- triclinic Cl12F4Ga4LiNa3 (P-1): ML-r2SCAN meta-GGA mean electron mass 0.59 m_e
- monoclinic Fe2GaI8 (Cm): ML-r2SCAN+U+rVV10 mean electron mass 8.5 m_e
- CuAuAl2Te4 (I-4): ML-r2SCAN+rVV10 mean electron mass 0.113 m_e
- rhombohedral Li3O8Sc3V (R-3m): ML-r2SCAN+U mean electron mass 3.7 m_e
- orthorhombic Br2H2I2KTl (Pmmn): ML-r2SCAN+rVV10 mean electron mass 0.65 m_e
- Mg4NiMn3O8 (P-1): ML-r2SCAN+U mean electron mass 1.85 m_e
- tetragonal Ba4F30Mg5Ra6 (I4/mmm): ML-r2SCAN+U mean electron mass 0.50 m_e
- tetragonal CaO4SrTi (I4mm): ML-r2SCAN meta-GGA mean electron mass 0.65 m_e